These calculated values have been blurred a little, so none is exact

{"compound": "InGaZnO4", "space_group": "P2/m", "system": "Ga–vacancy complex (Ga(Zn)–V(In)), an ordered alloy", "method": "approximate HSE06 hybrid DFT", "remark": "Ga_Zn–v_In(+2) can rearrange into a lower defect; the host may rearrange around Ga_Zn–v_In(+2); a lower state of Ga_Zn–v_In(+2) may be missing; the host may rearrange around Ga_Zn–v_In(+1); Ga_Zn–v_In can rearrange into a lower defect", "transition level ε(2+/+) measured from the VBM [eV]": 0.48}